Output of a DFT surrogate for materials that may not exist:

We ran ML-DFT (PBEsol) on trigonal Sb3Se2S (P-3m1) and found that its E_f is -0.2 eV/atom.
We ran ML-hybrid DFT (HSE06) on orthorhombic BaGeSeS (Pmm2) and found that its high-frequency dielectric constant ε∞ is 7.7.